Compound; Space group; Case; Theory; Result
(1 1 0) AlPb2CuSe4 surface; Pmn21, No. 31; -; ML-r2SCAN; HCOO adsorption energy (r2SCAN) -0.76 eV
(10-14) VLaC2 surface; R-3m, No. 166; -; an ML model of the study of adsorption in HSE06+D4 (starting from r2SCAN's structures); energy of adsorption of CO from the D4-corrected HSE06 hybrid functional -1.84 eV
YbCoGe2; Cmcm; (130) surface; ML-RPBE; Ead of H using RPBE -0.28 eV
(1 1 0) AlAs surface; F-43m, No. 216; -; an ML model of the study of adsorption in HSE06 (starting from r2SCAN's structures); ΔE_H* (HSE06) 0.76 eV
AuZr2; Fm-3m; (111) surface; an ML model of the study of adsorption in HSE06 (starting from r2SCAN's structures); energy of adsorption of OH from the Heyd–Scuseria–Ernzerhof (HSE06) functional -2.29 eV
(1 0 2) ordered In0.25Al0.75Sb surface; I-42m, No. 121; -; ML-RPBE; Ead of H using RPBE 0.60 eV
(0001) Sc2Nb surface; P6222, No. 180; -; ML-r2SCAN; CO adsorption energy (r2SCAN) -3.55 eV
(1 0 0) Ir3Sn4O14 surface; Cmmm, No. 65; -; ML-RPBE; E_ads of H2O (RPBE) -0.88 eV
(11-20) Bi3AsTe3 surface; R3m, No. 160; -; ML-BEEF-vdW, on RPBE's structures; adsorption energy ΔE_H calculated with the BEEF-vdW functional 0.42 eV
(1 1 0) SnCo2Ga surface; Fm-3m, No. 225; -; an ML model of the study of adsorption in HSE06+D4 (starting from r2SCAN's structures); energy change on hydrogen adsorption using the HSE06 hybrid functional with Grimme's D4 dispersion -0.55 eV
(5 1 -1) AgPd8P2 surface; C2/m, No. 12; -; an ML model of the study of adsorption in HSE06 (starting from r2SCAN's structures); ΔE_H* (HSE06) -0.54 eV
Ag2RhGa; P4/mmm; (111) surface; ML-r2SCAN; H adsorption energy (r2SCAN) -0.54 eV
(11-20) Ir3PSe7 surface; R3, No. 146; -; ML-RPBE; E_ads of CO (RPBE) -1.81 eV
Ti4Br5; I4/m; (001) surface; ML-RPBE; Ead of H using RPBE 0.01 eV
(1 1 0) Au2Al5Nb5Ti6 surface; Cccm, No. 66; -; ML-RPBE; Ead of N using RPBE -2.37 eV
(1 3 0) Sn3Pd5Rb surface; Cmcm, No. 63; -; ML-r2SCAN; H adsorption energy (r2SCAN) -0.51 eV
Mg2Pt2Zn; Immm; (001) surface; ML-r2SCAN; F adsorption energy (r2SCAN) -1.94 eV
Ni2Pt7; P-31m; (10-11) surface; ML-r2SCAN; H adsorption energy (r2SCAN) -0.52 eV
Co2MnGe; Fm-3m; (110) surface; an ML model of the study of adsorption in HSE06+D4 (starting from r2SCAN's structures); energy change on hydrogen adsorption using the HSE06 hybrid functional with Grimme's D4 dispersion -1.12 eV
(1 0 5) RuNb6Ta surface; I4/mmm, No. 139; -; an ML model of the study of adsorption in HSE06 (starting from r2SCAN's structures); ΔE_H* (HSE06) -1.12 eV
(1 1 0) Cu3CoZr10LaGe8 surface; P1, No. 1; -; an ML model of the study of adsorption in HSE06 (starting from r2SCAN's structures); ΔE_O* (HSE06) -2.40 eV
(1 0 0) Fe3P4 surface; C2/m, No. 12; -; an ML model of the study of adsorption in HSE06 (starting from r2SCAN's structures); energy of adsorption of OH from the Heyd–Scuseria–Ernzerhof (HSE06) functional -0.27 eV
(10-11) CrB2 surface; P6/mmm, No. 191; -; ML-RPBE; Ead of N using RPBE -0.26 eV
(0 0 1) AgCoMg2Sb2 surface; P-4m2, No. 115; -; ML-RPBE; Ead of H using RPBE 0.17 eV